Surrogate-model predictions

Within ML-estimated DFT (r2SCAN), Cd migration by the vacancy mechanism in SiC (space group P63mc) (4H, on C's site, paired with a vacancy of C, charge +2) is found to have a migration barrier of 4.76 eV.
Within surrogate hybrid DFT (HSE06), a Hf vacancy neighboring a Hf vacancy in monoclinic hafnium oxide (remark: shallow levels aren't counted) is found to have a (-3/-2) triple acceptor level above the valence band of 2.19 eV.
A Zr atom occupying a Ga lattice site neighboring a Cl atom occupying a N lattice site in wurtzite gallium nitride (space group P6$_{3}$mc, hexagonal) was studied in ML-hybrid DFT (HSE06), where its E$_{b}$ (> 0 is attractive) for n-type limit, E$_{F}$ = E$_{c}$ equals 0.24 eV.
Within surrogate hybrid DFT (HSE06), an In vacancy neighboring a Sr atom occupying a Zn lattice site in IGZO (space group P2/m, monoclinic) (an ordered alloy) (remark: shallow levels aren't counted) is found to have a (-2/0) transition level above the valence band of 1.49 eV.
P on O's site next to Re on La's site in hexagonal La2O3 (space group P-3m1) was studied in ML-estimated hybrid DFT (HSE06), where its E$_{b}$ (> 0 is attractive) for (P$_{O}$-Re$_{La}$)$^{•••}$ from P$_{O}^{•}$ + Re$_{La}^{••}$ equals 1.4 eV.
Within ML-predicted hybrid DFT (HSE06), a Nb atom occupying a Zr lattice site neighboring a B atom occupying a Zr lattice site in monoclinic zirconia (space group P2$_{1}$/c, monoclinic) is found to have an E$_{b}$ (> 0 is attractive) for (B$_{Zr}$-Nb$_{Zr}$)′ from B$_{Zr}$′ + Nb$_{Zr}^{×}$ of 0.18 eV.
A Te atom occupying an O lattice site neighboring a Mg atom occupying an Al lattice site in corundum (alumina) was studied in ML-predicted hybrid DFT (HSE06) (remark: shallow levels aren't counted), where its (0/+1) donor level above the valence band equals 2.21 eV.
F on O's site next to interstitial Na in α-quartz SiO2 (space group P3221) was studied in surrogate hybrid DFT (HSE06), where its E$_{b}$ (> 0 is attractive) for (F$_{O}$-Na$_{i}$)′′ from F$_{O}$′ + Na$_{i}$′ equals 0.1 eV.
A C atom occupying an O lattice site neighboring an As atom occupying an O lattice site in wurtzite zinc oxide (space group P6$_{3}$mc, hexagonal) was studied in surrogate hybrid DFT (HSE06) (remark: shallow levels aren't counted), where its (0/+1) donor level above the valence band equals 1.55 eV.
Li at an interstitial site neighboring a Hf atom occupying a Si lattice site in β-silicon nitride was studied in ML-predicted hybrid DFT (HSE06), where its E$_{b}$ (> 0 is attractive) for neutral defects equals 1.52 eV.
Cl at an interstitial site neighboring a Ca atom occupying a B lattice site in h-boron nitride (space group P6$_{3}$/mmc, hexagonal) was studied in surrogate hybrid DFT (HSE06), where its E$_{b}$ (> 0 is attractive) for (Ca$_{B}$-Cl$_{i}$)′′ from Ca$_{B}$′ + Cl$_{i}$′ equals 0.48 eV.
H at an interstitial site neighboring a Zr atom occupying a Ga lattice site in zinc blende gallium arsenide (space group F$\bar{4}$3m, cubic) was studied in estimated hybrid DFT (HSE06) (remark: shallow levels aren't counted), where its (0/+2) transition level below the conduction band equals 0.96 eV.
Substitutional S neighboring substitutional Cl in cubic diamond (carbon) was studied in surrogate hybrid DFT (HSE06) (remark: shallow levels aren't counted), where its (+1/+2) double donor level below the conduction band equals 3.78 eV.
Within estimated hybrid DFT (HSE06), Mn at an interstitial site neighboring substitutional In in diamond cubic silicon (space group Fd$\bar{3}$m, cubic) (remark: shallow levels aren't counted) is found to have a (0/+1) donor level above the valence band of 0.84 eV.